Estimated by a model fitted to DFT

We ran ML-r²SCAN+rVV10 on P63/mmc Cr2AlC(0001) on I4/mmm Li2CN2(101) (remark: this method failed a lab check: work of separation) and found that its work of separation is 0.77 J/m².

When Pnnm CaBr2(010) on P42/mnm MgH2(110) is calculated with ML-r²SCAN+rVV10, the work of separation is 0.63 J/m².

When P63/mmc Cd(0001) on Fm-3m MgS(100) is calculated with ML-r²SCAN+rVV10 (remark: this method failed a lab check: work of separation), the work of separation is 0.44 J/m².

When a cubic Mg2Si (111)/orthorhombic SrZnO2 (100) junction is calculated with ML-r²SCAN+rVV10, the work of separation is 1.3 J/m².

When Im-3m Li(100) on P4/mmm FePd(001) is calculated with ML-r²SCAN+rVV10, the work of separation is 2.51 J/m².

When a tetragonal MgF2 (110)/tetragonal AlInAs2 (100) [zincblende (110)] junction is calculated with ML-r²SCAN+rVV10, the work of separation is 0.41 J/m².

When an orthorhombic HfSi2 (021)/cubic Co2MnSi (110) junction is calculated with ML-r²SCAN+rVV10, the work of separation is 3.36 J/m².

When an orthorhombic MoGe2 (001)/monoclinic Ni3Sn4 (100) junction is calculated with ML-r²SCAN+rVV10, the work of separation is 2.8 J/m².

When a cubic Ir (111)/tetragonal Cu2CdGeSe4 (001) junction is calculated with ML-r²SCAN+rVV10 (remark: this method failed a lab check: work of separation), the work of separation is 1.51 J/m².

When a tetragonal ZrH2 (101)/orthorhombic AlGaN2 (100) [wurtzite (11-20)] junction is calculated with ML-r²SCAN+rVV10 (remark: this method failed a lab check: work of separation), the work of separation is 1.71 J/m².

We ran ML-r²SCAN+rVV10 on a tetragonal Hf5Te4 (110)/cubic K3OI (100) junction (remark: this method failed a lab check: work of separation) and found that its work of separation is 1.23 J/m².

We ran ML-r²SCAN+rVV10 on Pnma SrRuO3(100) on Pm-3m VIr3(110) and found that its work of separation is 3.59 J/m².

We ran ML-r²SCAN+rVV10 on a cubic Pt (110)/cubic ThN (111) junction and found that its work of separation is 5.55 J/m².

When a cubic Na2S (111)/hexagonal AlN (10-10) junction is calculated with ML-r²SCAN+rVV10, the work of separation is 0.87 J/m².

We ran ML-r²SCAN+rVV10 on Pm-3m TmTl(100) on P63/mcm Nb5N6(10-10) and found that its work of separation is 4.25 J/m².

We ran ML-r²SCAN+rVV10 on a trigonal Co2AlSi2 (01-11)/cubic CuS2 (100) junction and found that its work of separation is 1.53 J/m².

When a hexagonal Zn (0001)/orthorhombic W2C (101) junction is calculated with ML-r²SCAN+rVV10, the work of separation is 3.03 J/m².

When a cubic Al (100)/trigonal HfTe2 (0001) junction is calculated with ML-r²SCAN+rVV10, the work of separation is 0.41 J/m².

We ran ML-r²SCAN+rVV10 on a tetragonal Mo2B (001)/cubic CuAu3 (100) junction and found that its work of separation is 4.42 J/m².

We ran ML-r²SCAN+rVV10 on a tetragonal Cr5B3 (001)/cubic ThN (100) junction and found that its work of separation is 4.05 J/m².

When a cubic Na (110)/hexagonal MnSb (10-10) junction is calculated with ML-r²SCAN+rVV10, the work of separation is 1.26 J/m².

We ran ML-r²SCAN+rVV10 on TiO2 (001) (anatase structure) with a Tl (0001) overlayer (remark: this method failed a lab check: a work of adhesion's change between two substrates) and found that its work of separation is 0.53 J/m².

When a tetragonal Pt2Si (101)/cubic Ac (111) junction is calculated with ML-r²SCAN+rVV10, the work of separation is 3.44 J/m².

We ran ML-r²SCAN+rVV10 on a cubic KCl (110)/orthorhombic YCrO3 (001) junction and found that its work of separation is 0.65 J/m².